| compound | space group | case | method | result |
|---|---|---|---|---|
| HfCaO₃ | R3̄c | (112̄0) face | an ML model of the study of adsorption in HSE06+D4 (starting from r2SCAN's structures) | adsorption energy of OH by HSE06+D4 0.73 eV |
| SrNiGe | Pnma | (001) surface | ML-RPBE | adsorption energy of CO by RPBE -0.77 eV |
| Pd₁₂HfY₃ | P4/mmm | (111) face | an ML model of the study of adsorption in HSE06+D4 (starting from r2SCAN's structures) | adsorption energy of H by HSE06+D4 -0.99 eV |
| PaAsO₄ | Pnna | (010) face | an ML model of the study of adsorption in HSE06 (starting from r2SCAN's structures) | adsorption energy of H by HSE06 0.68 eV |
| Ti₅Mn₂Zn₃N₁₀ | Cm | (100) face | ML-r2SCAN meta-GGA | adsorption energy of H by r2SCAN -0.43 eV |
| PrZrCo4 | F-43m | (100) surface | ML-RPBE | adsorption energy of N by RPBE -1.44 eV |
| LiTi3N4 | Cmmm | (131) surface | ML-RPBE | adsorption energy of N by RPBE 1.26 eV |
| VAg3GeTe5 | R32 | (10-17) surface | ML-r2SCAN meta-GGA | adsorption energy of OH by r2SCAN -0.07 eV |
| Ca3IrCu3 | I4mm | (001) surface | ML-RPBE | adsorption energy of S by RPBE -2.51 eV |
| Ga₆Co₅Sn₃Ge₂Pd₄ | Pmn2₁ | (310) face | ML-RPBE | adsorption energy of CH3 by RPBE 0.74 eV |
| Li4ZnN3H3 | Imm2 | (010) surface | an ML model of the study of adsorption in HSE06 (starting from r2SCAN's structures) | adsorption energy of S by HSE06 -0.23 eV |
| Sn₃Nb₂Ac₄O₇ | C2/m | (201̄) face | ML-RPBE | adsorption energy of O by RPBE -0.90 eV |
| Zr5CuGe3 | P63/mcm | (0001) surface | ML-r2SCAN meta-GGA | adsorption energy of O by r2SCAN -3.39 eV |
| BaTi8NbGa26RhO5 | I4mm | (110) surface | ML-RPBE | adsorption energy of CO by RPBE -1.32 eV |
| HfRb₂O₃ | Pnma | (103) face | an ML model of the study of adsorption in HSE06+D4 (starting from r2SCAN's structures) | adsorption energy of O by HSE06+D4 1.98 eV |
| CaMnRuGe2 | I-4m2 | (112) surface | ML-RPBE | adsorption energy of H by RPBE -0.50 eV |
| Sr2IrO5 | Pnma | (001) surface | ML-RPBE | adsorption energy of N by RPBE 2.43 eV |
| MoNbBC | Cmcm | (031) face | ML-RPBE | adsorption energy of O by RPBE -0.74 eV |
| Co₃DyB₂ | P6/mmm | (112̄1) face | ML-r2SCAN meta-GGA | adsorption energy of H2O by r2SCAN -1.11 eV |
| Hf₂MnCaSe₆ | P312 | (0001) face | an ML model of the study of adsorption in HSE06+D4 (starting from r2SCAN's structures) | adsorption energy of S by HSE06+D4 0.34 eV |
| Nb₂B | I4/mcm | (211) face | an ML model of the study of adsorption in HSE06+D4 (starting from r2SCAN's structures) | adsorption energy of N by HSE06+D4 -2.71 eV |
| Rh₃Ru₁₃ | Pm3̄m | (110) face | ML-RPBE | adsorption energy of N by RPBE -0.88 eV |
| Mn₂Y₂C₃ | Fmm2 | (010) face | ML-RPBE | adsorption energy of N by RPBE -1.23 eV |
| Th | P6₃/mmc | (101̄0) face | an ML model of the study of adsorption in HSE06+D4 (starting from r2SCAN+rVV10's structures) | adsorption energy of H by HSE06+D4 -0.88 eV |
| CrGeTe | Pbca | (010) face | an ML model of the study of adsorption in HSE06+D4 (starting from r2SCAN's structures) | adsorption energy of S by HSE06+D4 -0.66 eV |
| Gd₂NLu₄Si₂ | I4/mmm | (001) face | ML-RPBE | adsorption energy of H by RPBE -0.36 eV |
| NaGeNbO₅ | Pnma | (102) face | an ML model of the study of adsorption in HSE06 (starting from r2SCAN's structures) | adsorption energy of O by HSE06 2.86 eV |
| Ni₂TaSe₃ | P2₁/m | (101) face | ML-RPBE | adsorption energy of O by RPBE 1.31 eV |
| PtNb | Cmmm | (010) face | an ML model of the study of adsorption in HSE06 (starting from r2SCAN's structures) | adsorption energy of Cl by HSE06 -1.80 eV |
| As₂Se | P3̄m1 | (101̄0) face | ML-RPBE | adsorption energy of H by RPBE 0.35 eV |
| ReHf₆As₈ | Fm3̄m | (100) face | an ML model of the study of adsorption in HSE06 (starting from r2SCAN's structures) | adsorption energy of F by HSE06 -1.57 eV |
| Cr₂ScS₄ | Fd3̄m | (111) face | ML-r2SCAN meta-GGA | adsorption energy of H by r2SCAN -0.28 eV |